Estimates, from a fitted model

# ML-estimated room-temperature thermal conductivity [W/(m K)]; ML-estimated modulus of rigidity [GPa]; ML-estimated highest Γ-point phonon frequency [cm-1]; ML-estimated formation enthalpy [eV per atom]
monoclinic Mo0.5W0.5O3 (P2_1/c) 4.4 44.6 1000 -2.07
MgTeO4 18 89 810 -1.88
Sc0.19Yb1.81Si2O7 4.2 67 1000 -3.49
GePtRh 6.5 63 270 -0.48
AgNb0.2Ta0.8F6 0.74 5.1 700 -2.82
triclinic Ti15H23NO5 (P1) 6.6 57 1500 -1.03
KNaZn12Mn3S16 2.3 24.0 370 -1.06
Rb2TiO3 (rubidium metatitanate) 1.5 20.6 800 -2.65
CdP 2.3 30.4 340 -0.17
LiAsIr 9 41.8 400 -0.54
VGaFe5Cu 11 76 330 -0.10
Al2GeSe 11 31.3 390 -0.47
Sr3NaBr6Cl 0.65 11.7 200 -2.40
V0.582Cr0.388Sb2 3.0 39.6 260 -0.14
Zr0.49Ti0.51NiGe (F-43m) 7.0 84 310 -0.77
LiClO3 (lithium chlorate) 1.7 15.5 1000 -0.78